Estimated by a model fitted to DFT

With ML-r²SCAN+rVV10, we obtain for the orthorhombic NiSi(111)/monoclinic HfSe3(001) interface (remark: this method failed a lab check: work of separation) a work of separation of 1.14 J/m².
With ML-r²SCAN+rVV10, we obtain for the tetragonal NbGa3(001)/orthorhombic La3TaO7(001) interface (remark: this method failed a lab check: work of separation) a work of separation of 1.24 J/m².
With ML-r²SCAN+rVV10, we obtain for the tetragonal Ir3Si(101)/monoclinic CaGa4O7(100) interface (remark: this method failed a lab check: work of separation) a work of separation of 2.15 J/m².
Calculations on the cubic YMg(110)/hexagonal CrSi2(10-10) interface with ML-r²SCAN+rVV10 (remark: this method failed a lab check: work of separation) yield a work of separation of 2.98 J/m².
With ML-r²SCAN+rVV10, we obtain for the cubic HfRu(100)/cubic Nb3Te(100) interface a work of separation of 4.57 J/m².
With ML-r²SCAN+rVV10, we obtain for the trigonal MgBr2(0001)/hexagonal TlInS2(0001) interface a work of separation of 0.18 J/m².
With ML-r²SCAN+rVV10, we obtain for the cubic LaH2(111)/tetragonal NbAs(001) interface a work of separation of 2.71 J/m².
Calculations on Im-3m Nb(100) on C2/c LuNbO4(110) with ML-r²SCAN+rVV10 (remark: this method failed a lab check: work of separation) yield a work of separation of 1.7 J/m².